Properties predicted by machine learning for possibly hypothetical materials (not calculations).

formula  space group  case  method  remark  result
Ta2CSb2  No. 166  -  ML-r²SCAN  -  estimated energy gap 0.00 eV
Pu3Bi2S  Immm  (101) surface  ML-r²SCAN  -  surface energy per unit area 0.75 J/m²
amorphous Si39Ge20Se41  -  -  ML-r2SCAN with HSE06's shift  a learned potential made the glass; this method failed a lab check  estimated Tauc gap energy E_T 1.31 eV
CuAlSe2O8  No. 12  -  ML-r²SCAN  without LO-TO splitting  highest phonon wavenumber at q = 0 (without LO–TO splitting) 958 1/cm